ML-r2SCAN gives a-ZrO2 with a SrGa metal gate (remark: a learned potential made the glass) a work of separation W_sep without relaxation of 2.59 J m-2.